Properties predicted by machine learning for real and hypothetical materials

[ML-r2SCAN+rVV10] Ta2Se/ML ZrNCl junction: energy per unit area to separate the interface into unrelaxed slabs = 0.3 J/m^2
[ML-r2SCAN meta-GGA] In4Rh7Ge6 (space group Im-3m), neutral In vacancy, In-rich: energy of formation = 1.9 eV
[ML-r2SCAN with HSE06's shift] Al0.48Hf0.45Si0.07O1.392N0.246 glass (remark: a learned potential made the glass; this method failed a lab check): estimated Tauc gap = 4.6 eV
[ML-r2SCAN meta-GGA] Co2Ta5O14 (space group P4_2/mnm), (101)-oriented surface: surface energy γ = 1.2 J/m^2
[an ML model of a dielectric-dependent hybrid + SOC] Ba0.5Pb0.5TiO3/KTaO3 on BaTiO3(001) (remark: this method failed a lab check): VBO (Ba0.5Pb0.5TiO3 − KTaO3) = 0.9 eV
[an ML model of the study of adsorption in HSE06+D4 (starting from r2SCAN's structures)] CrRhAl5 (space group P4/mmm), (211)-oriented surface: ΔE_ads(CO) at the HSE06-D4 level = -1.6 eV
[ML-HSE06 hybrid DFT] YBiO2S (space group P3m1): estimated bandgap energy = 3.1 eV
[ML-r2SCAN with HSE06's shift] 64.9Al2O3·24.6SiO2·10.5Sc2O3 glass (remark: a learned potential made the glass; this method failed a lab check): estimated Tauc gap = 6.1 eV
[ML-r2SCANh] Tl4BiAsI10O30 (space group C2): estimated bandgap energy = 3.9 eV
[ML-r2SCAN with HSE06 band edges] InGaP2(001) covered by ScGa3 (remark: this method failed a lab check): electron injection barrier = 0.6 eV
[ML-r2SCAN meta-GGA] Sr6Au2O (space group P2_1/c): estimated bandgap energy = 0.0 eV
[ML-r2SCAN meta-GGA] Ag2Ru2O7 (space group C2/m): G = 15 GPa